Surrogate-model predictions

## film of hexagonal Co(101̄0) on cubic BN(100)
surrogate r2SCAN+rVV10 results
remark: this method failed a lab check: work of separation
work of separation: 3.09 J/m²

## film of 413 MAX phase AlTi₄N₃(0001) on cubic Rb₂Te(111)
surrogate r2SCAN+rVV10 results
remark: this method failed a lab check: work of separation
work of separation: 0.94 J/m²

## film of cubic Ir(110) on tetragonal VNi₃(001)
surrogate r2SCAN+rVV10 results
work of separation: 5.86 J/m²

## Pnma Ni3B(010) on Pm-3m TiRu(110)
surrogate r2SCAN+rVV10 results
work of separation: 5 J/m²